Properties predicted by machine learning

ML-r²SCAN run on a-Fe–W–B (51 at.% Fe, 3 at.% W and 46 at.% B) (remark: a learned potential made the glass; the modulus is about 15% above a fully relaxed glass's) finished: elastic modulus = 239 GPa
ML-r²SCAN run on MgB6N6 (Cm), (001) surface finished: surface energy per unit area = 0.12 J/m²
an ML model of the study of adsorption in HSE06 (starting from r2SCAN's structures) run on (100) LiHfCo4 surface (F-43m) finished: ΔE_ads(CO) at the HSE06 level = -2.39 eV
ML-HSE run on a-Si-Sc-O-N (cation ratio Si:Sc = 96:4, N/(N+O) = 0.23) (remark: a learned potential made the glass) finished: estimated band gap including tail states = 4.59 eV
an ML model of a dielectric-dependent hybrid + SOC run on SrTi0.75Ge0.25O3/BaTiO3 on SrTiO3(001) (remark: this method failed a lab check) finished: E_v(SrTi0.75Ge0.25O3) - E_v(BaTiO3) = -0.19 eV
ML-r2SCAN+rVV10 with HSE06 band edges run on tetragonal SrAu2O4(110)/rhombohedral Al2O3(0001) heterostructure finished: E_v(SrAu2O4) - E_v(Al2O3) = 1.02 eV
ML-r2SCAN+rVV10 run on a-In–Sb–Te–Se (8 at.% In, 27 at.% Sb, 15 at.% Te and 50 at.% Se) (remark: a learned potential made the glass) finished: elastic modulus = 21.8 GPa
ML-HSE06 + SOC run on AlGaSb (Al fraction 0.75)/In0.4375Al0.5625As0.5625Sb0.4375 heterostructure on In0.75Al0.25As(001) (remark: this method failed a lab check) finished: E_v(Al0.75Ga0.25Sb) - E_v(In0.4375Al0.5625As0.5625Sb0.4375) = 0.31 eV
ML-r²SCAN run on RbGe3SbO9 (P-6c2) (remark: without LO-TO splitting) finished: highest optical phonon frequency at Γ = 966 cm^-1
ML-r2SCAN+rVV10 run on Ta6TeAs2Se (P3m1) finished: ΔH_f = -0.43 eV/atom
ML-r²SCAN run on InAlP2 (I-42d), (110) surface, from the bulk band edges finished: ionization energy = 5.70 eV
ML-HSE run on CaRuF6 (P312) finished: estimated bandgap energy = 2.47 eV
ML-r²SCAN run on Sc2Pt deposited on SiGe(110) finished: interfacial energy σ = -0.07 J/m²
ML-r²SCAN run on Ti2Co2SnSe (P-4m2) finished: effective hole mass = 1.39 m₀
ML-RPBE run on (001) Mg3Bi2S2 surface (C2/m) finished: RPBE adsorption energy of CO = -0.21 eV
ML-r²SCAN run on CdPo7Sb2PdO22 (R-3m), 300 K finished: phonon thermal conductivity of the isotopically pure crystal = 2.42 W m⁻¹ K⁻¹
ML-r2SCAN+rVV10 run on a-ZnHfAlOx (Zn:Hf:Al = 44:35:21) (remark: a learned potential made the glass) finished: elastic modulus = 121 GPa
ML-HSE run on In2TeS2 (Cmc21), Te on In's site (remark: further charges may be stable) finished: transition level ε(+1/0) measured from the VBM = 1.02 eV
ML-r²SCAN run on In4FeRuRh2 (P21) finished: bulk modulus = 142 GPa
ML-HSE run on rubidium oxide (Fm-3m) finished: ΔH_f = -0.87 eV/atom
an ML model of a learned potential run on a-GeAlLaYOx (Ge:Al:La:Y = 41:26:17:16) finished: volumetric mass density = 4.32 g/cm3
ML-HSE06 + SOC run on GaAsSb (Sb fraction 0.625)/AlGaSb (Al fraction 0.625) heterostructure on AlSb(001) (remark: this method failed a lab check) finished: E_v(GaAs0.375Sb0.625) - E_v(Al0.625Ga0.375Sb) = 0.27 eV
ML-HSE06 + SOC run on In0.125Al0.875As0.25Sb0.75/InAs heterostructure on InAs(001) (remark: this method failed a lab check) finished: E_v(In0.125Al0.875As0.25Sb0.75) - E_v(InAs) = 0.16 eV
an ML model of a learned potential run on a-As–Sb–Te–Se (22 at.% As, 10 at.% Sb, 12 at.% Te and 56 at.% Se) finished: volumetric mass density = 4.70 g/cm3